These calculated values have been blurred a little, so none is exact.

For the β-Al0.25Ga1.75O3/β-Al1.25Ga0.75O3 heterojunction grown on β-Al1.25Ga0.75O3(−201), approximate dielectric-dependent hybrid + SOC gives the electron barrier from the first layer into the second as 0.91 eV.
Approximate HSE06 predicts the binding energy (positive if they attract) (between neutral defects) for Ge on Ga's site next to interstitial N in wurtzite GaN (P63mc) to be 1.8 eV.
The approximate HSE06 metastable transition level below conduction band (-1/-2) for a substitutional carbon impurity at the oxygen site next to a substitutional arsenic impurity at the silicon site in alpha-quartz SiO2 (#154) (remark: As_Si–C_O can rearrange into a lower defect) is about 0.5 eV.
If you need the binding energy (positive if they attract) (Al_Si(-1) + P_Si(-1) → Al_Si–P_Si(-2)) for a substitutional phosphorus impurity at the silicon site next to a substitutional aluminum impurity at the silicon site in zircon-type ZrSiO4, approximate PBE0 gives -0.23 eV.
System: Mg in place of Ge or Si at the interface of Si on Si0.75Ge0.25(001) (1.66×10¹⁴ per cm²) (remark: the alloy is an ordered stand-in); functional: approximate r²SCAN; segregation energy (from the interior of Si0.75Ge0.25): about 0.03 eV.
The approximate r²SCAN value of the binding energy (positive if they attract) (Si_B(+1) + v_B(0) → Si_B–v_B(+1)) for a boron vacancy next to a substitutional silicon impurity at the boron site in BN (#216) is 0.5 eV.
Property: conduction offset (film less substrate); system: orthorhombic NaAlF4(010) on a trigonal CaSb2O6(10-12) substrate; approximate r2SCAN+rVV10 with HSE06 band edges value: 2.9 eV.
Modelling Te substituting for Ge or Si at the interface of Ge grown on Si0.25Ge0.75(001) (2D concentration of 0.79×10¹⁴ atoms per cm²) (remark: the alloy is an ordered stand-in) with approximate r²SCAN, one finds that the segregation energy (from the interior of Ge) is about 0.0 eV.
With approximate HSE06, the valence band offset (Ge less Si0.25Ge0.75) for the interface of Ge on Si0.25Ge0.75(001) (remark: the alloy is an ordered stand-in) is about 0.21 eV.
With the approximate r2SCAN with HSE06 band edges functional, the electron barrier for the Ga2AsSb(001)/Ir interface (remark: this method failed a lab check: a barrier's change between two contacts on one III–V crystal; this method failed a lab check: a barrier's change between two nitrides or other such compounds on Si or Ge) works out to -0.32 eV.
For reference, the approximate HSE06 migration barrier (in all three dimensions) for argon hopping between interstitial positions in bixbyite In2O3 (q=0) is 2.70 eV.
With exchange and correlation described by approximate HSE06 + SOC, the electron barrier from the first layer into the second for the AlSb/In0.25Ga0.75As0.5Sb0.5 heterojunction grown on GaSb(110) is -1.1 eV.
Q: What is the approximate r2SCAN+rVV10 with HSE06 band edges electron barrier from the lower sheet into the upper for the 2D heterostructure Mo0.75W0.25Te2/PbI2? A: about 0.18 eV.
If you need the energy relative to the main interface site (in place of Si, in the first atomic layer of Si) for P in place of Ge or Si at the interface of Ge on Si(111) (1.95×10¹⁴ per cm²), approximate r²SCAN gives about 0.20 eV.
According to approximate r²SCAN, the lowest energy found relative to the nearest pair (charge +3, 4.35 Å apart) for an oxygen vacancy next to a substitutional silicon impurity at the aluminum site in rhombohedral LaAlO3 (#167) equals about 0.14 eV.
We consider tetragonal V8N(100) on cubic Nb3Pt(110), for which the approximate r2SCAN+rVV10 work of separation is 5.68 J/m².
The approximate r²SCAN value of the segregation energy (from the interior of In0.5Ga0.5As) for cadmium sitting on gallium or indium sites where the In0.5Ga0.5As layer meets the underlying InP(001) (2D concentration of 1.43×10¹⁴ atoms per cm²) is 0.02 eV.
